# Estimates from a network trained on simulations for possibly hypothetical materials (not simulated directly)

With ML-HSE06 + spin-orbit coupling, we obtain for the InxGa1−xAs (x = 0.375)–InxAl1−xAs (x = 0.25) heterointerface, coherently strained to (001)-oriented Al0.75Ga0.25P an estimated second layer's gap of 1.3 eV.